InGaO₃(0001)/Se(101̄0) junction by ML-r2SCAN+rVV10 with HSE06 band edges -> valence band offset of the film with respect to the substrate -2.40 eV
amorphous N53B47 at 2.627 g/cm³ by ML-r2SCAN+rVV10 (remark: a learned potential made the glass) -> modulus of elasticity in tension 285 GPa